formula & symmetry & system & method & remark & result \\
\hline
ScNb3Ni2 & P4mm & - & ML-DFT-r2SCAN & - & intraband plasma frequency 4.11 eV \\
PdCu3 on GaAs(001) & - & - & ML-r2SCAN with HSE06 band edges & this method failed a lab check & n-type barrier height 0.69 eV \\
rock salt-type KCl(001) covered by TiN(001) & - & - & ML-r2SCAN+rVV10 with HSE06 band edges & - & n-type barrier height 1.68 eV \\
LiGeSbSe3 & P1 & - & ML-r2SCAN and r2SCAN+rVV10 & - & static dielectric constant κ 45.7 \\
RbTlO & C2/m & - & ML-r2SCAN+rVV10 & without LO-TO splitting & highest phonon wavenumber at q = 0 (without LO–TO splitting) 379 cm-1 \\
Zr2Pd2In & P42/mnm & - & ML-DFT-r2SCAN & - & intraband plasma frequency 3.08 eV \\
GdSc15O24 & R-3 & at 300 K & ML-DFT-r2SCAN & - & isotopically pure lattice thermal conductivity 8.6 W/m·K \\
Pd(111) on KCl(110) (rock salt structure) & - & - & ML-r2SCAN+rVV10 with HSE06 band edges & - & n-type barrier height 3.06 eV \\
Hf12Sc4Fe3CoNi2 & C2/m & - & ML-r2SCAN+rVV10 & - & predicted bandgap energy 0.00 eV \\
amorphous Sb32Te37Se31 & - & - & ML-r2SCAN+rVV10 & a learned potential made the glass & ρ 5.57 g/cc \\
spinel-type ZnAl2O4(001) covered by Ag(001) & - & - & ML-r2SCAN+rVV10 & this method failed a lab check & work of interfacial separation per unit area 0.75 J/m2 \\
(Eu,Gd)Ox-inserted amorphous SiO2/HfO2 (inserted cations: 50% Eu, 50% Gd) & - & - & ML-DFT-r2SCAN & a learned potential made the glass; this method failed a lab check; the HfO2 is largely crystalline & Vt shift -0.451 V \\
ErGdO3 & Pnma & - & ML-r2SCAN+U & 4f levels left out & predicted bandgap energy 4.77 eV \\
P63mc ZnS(10-10) [4H polytype]/Fm-3m PbSe(110) heterojunction & - & - & ML-r2SCAN+rVV10 with HSE06 band edges & - & VBO (ZnS − PbSe) -1.34 eV \\
Rb2SrNiBr6 & P-1 & - & ML-DFT-HSE06 & - & predicted bandgap energy 3.71 eV \\
laurionite-type Ba(OH)I & - & - & ML-DFT-r2SCAN & - & shear modulus of elasticity 10.5 GPa \\